Estimated by a model fitted to DFT

Task: estimate the ML-predicted r2SCAN+rVV10 result for rhombohedral InSe(0001) covered by Hf2Ge(112) (remark: this method failed a lab check: work of separation).
Answer: work of separation 1.7 J/m2

Task: estimate the ML-predicted r2SCAN+rVV10 result for NiSi(011) covered by HfH2(112).
Answer: work of separation 3.2 J/m2

Task: estimate the ML-predicted r2SCAN+rVV10 result for perovskite CaSnO3(001) covered by cubic La2O3(110).
Answer: work of separation 1.5 J/m2

Q: What does ML-predicted r2SCAN+rVV10 give for LaS(100) covered by Cu(111)?
A: The work of separation is 1.7 J/m2.